Machine-learning estimates, not calculations

According to ML-HSE06, the F_Si-F_i complex in 4H-SiC has a binding energy in the neutral charge state of 4.79 eV.